Estimates, from a fitted model

For each compound: ML-estimated Debye temperature [K]; ML-estimated formation enthalpy [eV/at.]; ML-estimated room-temperature thermal conductivity [W/(cm K)]; ML-estimated temperature of fusion [K]
Pt2CsS3: 150, -0.72, 0.0301, 1232
In0.95Sb0.05: 130, -0.04, 0.268, 416
CoBaGe3: 300, -0.44, 0.175, 1210
CrCd2In2: 200, 0.01, 0.159, 755
CaSi3Pd: 380, -0.53, 0.274, 1364
RuGa4Y: 360, -0.56, 0.190, 1411
RuP2.9O0.1: 550, -0.57, 0.109, 1647
Zr(MnSi)6: 660, -0.46, 0.059, 1723
Co0.5Ni0.75Pb: 200, 0.04, 0.141, 943
Sn4Y11: 250, -0.58, 0.0341, 1874
TiB12: 1100, -0.23, 0.481, 2200
SrSbPd (F-43m, cubic): 220, -0.96, 0.201, 1413
La3Ni2B2N2.61O0.29: 320, -1.23, 0.147, 1809
Co3BSb4: 330, -0.17, 0.089, 1221
EuAl0.4Ga0.6Ge: 260, -0.68, 0.0251, 1321
CeSiPd: 240, -0.96, 0.0287, 1570